Estimated by a model fitted to DFT

estimated HSE06 run on Si-I, complex of a Mg_Si substitution and an extra, interstitial chlorine atom (remark: shallow levels aren't counted) finished: +1/0 ionization level above the VBM = 0.35 eV
surrogate HSE06 run on monoclinic ZrO2, 1NN complex of In at a site normally held by Zr with one N atom in place of a host O atom (remark: shallow levels aren't counted) finished: ε(+2/+1) referenced to the valence band edge = 1.82 eV
estimated HSE06 run on 3C-SiC, first-neighbour pair formed by Cl substituting for C and Bi occupying one C site finished: binding energy of the +2 complex = -0.11 eV
surrogate HSE06 run on zinc-blende AlAs, mobile interstitial He, q = 0 finished: rate-limiting migration barrier = 0.81 eV
estimated r2SCAN run on SnO2, diffusing S interstitials with charge -2, rutile finished: migration energy = 0.46 eV
ML-predicted HSE06 run on bulk 2H-WSe2, substitutional molybdenum on the tungsten sublattice paired with a Sr_W substitution finished: pair binding energy (Mo_W(0) + Sr_W(-3) → Mo_W–Sr_W(-3)) = -0.11 eV
ML-estimated HSE06 run on zinc-blende SiGe, substitutional Ag on the Ge site next to Pd on the Ge sublattice, an ordered alloy finished: association energy for Ag_Ge(0) + Pd_Ge(+1) → Ag_Ge–Pd_Ge(+1) = 0.59 eV
surrogate HSE06 run on litharge-type SnO, Na on the Sn site beside an In atom occupying a Sn site (remark: shallow levels aren't counted) finished: charge transition level (0/-1) below the conduction band minimum = 0.5 eV
estimated HSE06 run on wurtzite GaN, nearest-neighbour pair of Cu occupying one Ga site and the Ga vacancy finished: binding energy (positive if they attract) (Cu_Ga(-1) + v_Ga(-1) → Cu_Ga–v_Ga(-2)) = 0.32 eV
surrogate HSE06 run on zinc-blende ZnS, Si_Zn bound to a nearest-neighbour Zn vacancy, q = 0 finished: hopping barrier for long-range diffusion = 2.28 eV
ML-predicted HSE06 run on orthorhombic Si2N2O, potassium atom at an interstitial site beside gallium at a silicon site finished: binding energy, neutral complex from neutral partners = 6.24 eV
ML-predicted HSE06 run on bixbyite In2O3, Re occupying one In site and Sn substituting for In side by side finished: energy lowering upon pairing, Re_In(+3) + Sn_In(+1) → Re_In–Sn_In(+4) = -0.96 eV